Au₂Sn [Pa3̄] was studied in ML-r2SCAN, where its predicted band gap equals 0.0 eV.
Within ML-r2SCAN with HSE06 band edges, Al(Ge) in ZnGeO₃ [R3c] (remark: further charges may be stable) is found to have a transition level above valence band (0/-1) of 0.8 eV.
C2/m ZnV2O6(001) on P42/mnm GeO2(100) was studied in ML-r2SCAN+rVV10 with HSE06 band edges, where its valence offset (film less substrate) equals 0.6 eV.
Within ML-r2SCAN+U, Pt₂Tl₂O₇ [Pm] (remark: without LO-TO splitting) is found to have a highest zone-center phonon frequency of 669 cm-1.
amorphous Si49Sc21V17Zr13 oxynitride with 30% N was studied in an ML model of a learned potential, where its density equals 3.5 g/cm³.
Within ML-r2SCAN, CsScS₂ [Pmm2] (at 300 kelvin) is found to have an isotopically pure lattice thermal conductivity of 2.6 W/(m K).
Within ML-r2SCAN+rVV10, Ga3InN4 [Pm] is found to have a mean lattice thermal conductivity with one isotope of each element at 300 K by the Boltzmann equation in r2SCAN of 99 W/(m K).
Fe3Pt on Ge(001) was studied in ML-r2SCAN with HSE06 band edges (remark: this method failed a lab check), where its electron barrier equals 0.6 eV.
RbKN₂O₆(110) [I4̄2d] was studied in ML-r2SCAN, where its surface energy equals 0.2 J/m2.
Within ML-HSE06 + spin-orbit coupling, the AlAs₁₋ₓSbₓ (x = 0.9375)/InₓAl₁₋ₓAs (x = 0.8125) interface, strained to InP (110) (remark: this method failed a lab check) is found to have a hole barrier from the first layer into the second of 0.4 eV.
Within ML-r2SCAN, Ta₃LuO₉(101) [Pnma] is found to have an ionization energy of 6.8 eV.
Within ML-HSE06 + spin-orbit coupling, the GaAs₀.₅P₀.₂₅Sb₀.₂₅/AlP₁₋ₓSbₓ (x = 0.6875) interface, strained to InP (110) (remark: this method failed a lab check) is found to have a hole barrier from the first layer into the second of 0.2 eV.
Within ML-r2SCAN, YAlTeO6 [P-31c] is found to have an electronic permittivity of 3.5.
NiZnLa₂O₆ [R3̄] was studied in ML-HSE06, where its electronic permittivity equals 6.7.
Within ML-r2SCAN, the W₂B–ZnTe(001) interface is found to have an interface energy of 2.2 J/m².
the a-SiO₂/a-HfO₂ interface with Tb–Nb oxide interlayer (cation ratio 75:25) was studied in ML-r2SCAN (remark: a learned potential made the glass; this method failed a lab check; the HfO2 is largely crystalline), where its threshold shift equals -0.29 V.
Pb(O) in RhInSr₃O₆ [R3̄c] (at the defect's most favorable μ limit) was studied in ML-r2SCAN with HSE06 band edges (remark: further charges may be stable), where its formation energy with Fermi level in mid gap equals 5.2 eV.
Within ML-r2SCAN, the a-SiO₂/a-HfO₂ interface with Sc–Y oxide interlayer (cation ratio 50:50) (remark: a learned potential made the glass; this method failed a lab check; the HfO2 is largely crystalline) is found to have a threshold shift of -0.26 V.
Within ML-r2SCAN+rVV10, P2₁/m TiS₃(001) on P6₃mc InN(112̄0) (remark: this method failed a lab check) is found to have a work of separation of 0.5 J/m².
Within ML-r2SCAN, RhCuSrS₃(101̄3) [P3̄1m] (from the bulk band edges) is found to have an ionization energy of 4.5 eV.
Within ML-r2SCAN+rVV10 with HSE06 band edges, the Ru(0001)/HfGeO₄(112) interface is found to have an electron barrier of 2.9 eV.
Within ML-r2SCAN, MoLiRbO₄(101̄0) [P6₃] is found to have a surface energy of 0.3 J/m2.
Sr2BaPt7B2 [R-3m] was studied in ML-r2SCAN, where its plasma frequency equals 2.9 eV.
Within ML-r2SCAN, LaSr₂Te₃(101̄2) [P3̄m1] is found to have an adsorption energy of O by r2SCAN of -1.1 eV.
Within ML-r2SCAN, Sb₂Te₆P [I4₁/amd] is found to have a phonon-limited resistivity at 300 K of 61 μΩ cm.
Fe₂MnS₄(010) [Pmn2₁] (from the bulk band edges) was studied in ML-HSE06, where its ionization energy equals 7.0 eV.
Nb₃ScO₉ [P2₁/m] was studied in ML-r2SCAN, where its mean lattice thermal conductivity with one isotope of each element at 300 K by the Boltzmann equation in r2SCAN equals 4 W/(m K).
SrHPO₃ [Cc] was studied in ML-r2SCAN+rVV10, where its mean electron effective mass equals 1.5 m_e.
Ga₃Rh₂Si(211) [Pn3̄m] was studied in ML-r2SCAN, where its surface energy equals 1.1 J/m2.
Within ML-r2SCAN, Hg₅Te₄S₆O₃₅(111̄) [C2/m] is found to have a surface energy of 0.3 J/m2.
Within ML-r2SCAN+rVV10, the Bi(0001)/SrHfO₃(001) interface (remark: this method failed a lab check) is found to have a work of separation of 0.4 J/m².
Ni₃Mn₈O₂₆(100) [P222] (from the bulk band edges) was studied in ML-r2SCAN+U+rVV10, where its ionization energy equals 7.5 eV.